BaTcO3 (P63/mmc, no. 194) by ML-r2SCAN → vibrational free energy F_vib at T = 600 K -73 meV/atom
V4As4S15O5 (Pmmn) by ML-r2SCAN+rVV10 → vibrational free energy F_vib at T = 600 K -94 meV/atom
CAsOF7 (P1, no. 1) by ML-r2SCAN+U → vibrational free energy F_vib at T = 600 K -56 meV/atom
ScFeAsO (P4/nmm, no. 129) by ML-r2SCAN → vibrational free energy F_vib at T = 600 K -97 meV/atom
Zr3Se3S (Cm, no. 8) by ML-r2SCAN+rVV10 → vibrational free energy F_vib at T = 600 K -149 meV/atom
Ac3NbGe6Mo4Ir3 (P21/c, no. 14) by ML-r2SCAN → vibrational free energy F_vib at T = 600 K -170 meV/atom
ThSb3 (Pm-3m, no. 221) by ML-r2SCAN → vibrational free energy F_vib at T = 600 K -257 meV/atom
dimolybdenum pentoxide (Pmmn, no. 59) by ML-r2SCAN+U+rVV10 → vibrational free energy F_vib at T = 600 K -33 meV/atom
Ba15Y7Zr7Cr3N29 (R3c) by ML-r2SCAN → vibrational free energy F_vib at T = 600 K -98 meV/atom
Rb2Cr2Sn3Ge3Se10 (R3m, no. 160) by ML-r2SCAN+rVV10 → vibrational free energy F_vib at T = 600 K -207 meV/atom
Ga2CrVO6 (R3, no. 146) by ML-r2SCAN+U → vibrational free energy F_vib at T = 600 K -22 meV/atom
La2ZnHfO6 (P21/c, no. 14) by ML-r2SCAN → vibrational free energy F_vib at T = 600 K -86 meV/atom